All results below come from a machine-learned surrogate that estimates what the named method would give; none is a calculation or measurement. Some random noise has been added.

Going by ML-r2SCAN, the interfacial segregation energy for a substitutional gallium atom in the interfacial region of a-Hf₀.₇Ga₀.₃O₁.₈₅/SiGe₃ (001) (remark: an idealized interface; a learned potential made the glass) should be about 0.10 eV.
This section concerns beryllium at a site normally held by Si at the interface of Ni₃Sb (relaxed from COD 1537947) on Si (001) (remark: an idealized interface), whose segregation energy (energy change on moving the dopant from inside the semiconductor to its most stable interface site) in ML-r2SCAN is -1.9 eV.
What does ML-r2SCAN give for the interface segregation energy of aluminum on the Ge sublattice at the interface that Ge (001) forms with a-Tm₀.₉Zn₀.₁O₁.₄₅ (remark: an idealized interface; a learned potential made the glass)? -3.7 eV.
The dopant segregation energy (positive if the dopant prefers the semiconductor interior to every interface site) for a-HfO₂ on Ge (001) with bismuth on a host lattice site at the interface (remark: an idealized interface; a learned potential made the glass), according to ML-r2SCAN, is -0.5 eV.
Applied to platinum at an interstitial site at the interface of Si (001) with an overlayer of Li (remark: an idealized interface), ML-r2SCAN gives the energy of segregation (dopant at the optimal interface site minus dopant in the semiconductor) as -2.9 eV.
Turning to LaGe (relaxed from COD 7222537) on SiGe (110) with the Mo_i defect at the interface (remark: an idealized interface), the ML-r2SCAN interfacial dopant segregation energy amounts to about -1.6 eV.
Within ML-r2SCAN, the segregation energy (negative when the best interface site is more stable than a site inside the semiconductor) for a single selenium atom replacing Ge at the Ge (001) face beneath a layer of a-HfO₂ (remark: an idealized interface; a learned potential made the glass) comes to -1.5 eV.
The ML-r2SCAN data give the minimum segregation energy (interface minus semiconductor interior, at the most favourable site) for an extra chlorine atom between lattice sites at the interface that SiGe (110) forms with NiSi₂ (fluorite type) (remark: an idealized interface) as -1.1 eV.
For the interface segregation energy (lowest-energy interface site minus semiconductor bulk site) for the Y₅Ge₃/Si (001) heterointerface hosting an interstitial manganese atom (remark: an idealized interface), the ML-r2SCAN value is about -1.9 eV.
With ML-r2SCAN, the dopant segregation energy (positive if the dopant prefers the semiconductor interior to every interface site) for interstitial chromium at the boundary between Si (110) and a film of ZrMo₂ (relaxed from COD 1522745) (remark: an idealized interface) is -3.40 eV.
For a system consisting of cobalt at an interstitial site at the interface of NbPt₂ (relaxed from COD 1523673) on Si (111) (remark: an idealized interface), the ML-r2SCAN segregation energy (final minus initial energy as the dopant leaves the semiconductor interior for the best interface site) is -1.7 eV.
ML-r2SCAN puts the interface segregation energy (lowest-energy interface site minus semiconductor bulk site) for a single scandium interstitial at the plane of contact between Sr₅Si₃ (relaxed from COD 8101453) and SiGe (001) (remark: an idealized interface) at -1.1 eV.
For BaGe₆ on Si (110) with the In_Si substitutional defect at the interface (remark: an idealized interface), the segregation energy expected from ML-r2SCAN is -1.7 eV.
